## C2/c BiVO4(010) on P-3m1 BaMg2P2(0001)
ML-r²SCAN+rVV10 with HSE06 band edges results
valence offset (film less substrate): -2.35 eV

## SrTi/amorphous HfO2
ML-DFT (r2SCAN) results
remark: a learned potential made the glass; this method failed a lab check
effective work function: 3.26 eV